## orthorhombic MgCd2S3 (Imm2), (0 1 0) face, from the bulk band edges
ML-HSE06 hybrid DFT results
ionization energy: 7.01 eV

## monoclinic Li3YSc2Se6 (C2/m)
ML-r2SCAN meta-GGA results
mean lattice thermal conductivity with one isotope of each element at 300 K by the Boltzmann equation in r2SCAN: 2.17 W/(m K)

## cubic GaVO4 (P-43n)
ML-r2SCAN meta-GGA results
electronic permittivity: 2.60

## monolayer ZrNCl on Rh(111)
ML-r2SCAN+rVV10 with HSE06 band edges results
remark: this method failed a lab check
electron barrier: 0.25 eV

## FrRbRaSrBi2 (C2), (11-1) surface, from the bulk band edges
ML-HSE06 hybrid DFT results
ionization energy: 2.68 eV

## YCrTeO6 (P-31c)
ML-r2SCAN+U and HSE06 results
static permittivity: 12.0

## rhombohedral Ca6Sc3GaO12 (R-3m), oxygen interstitial (O_{i}), under the most favorable growth conditions for the defect
ML-r2SCAN with HSE06 band edges results
remark: further charges may be stable
formation energy with Fermi level in mid gap: 1.41 eV

## monoclinic C7H9N (C2/c)
ML-r2SCAN+rVV10 results
estimated band gap: 3.95 eV

## BaCaNi2F8 (C2/m)
ML-r2SCAN+U results
estimated band gap: 5.11 eV

## trigonal SrMg2N2 (P-3m1), magnesium interstitial (Mg_{i})
ML-r2SCAN with HSE06 band edges results
remark: further charges may be stable
transition level above valence band (+1/0): 2.96 eV

## Na2O(110)/In(101) interface
ML-r2SCAN+rVV10 with HSE06 band edges results
electron barrier: 0.44 eV

## trigonal Ta3NbMo2As2 (P3m1)
ML-r2SCAN meta-GGA results
energy of formation: -0.34 eV/atom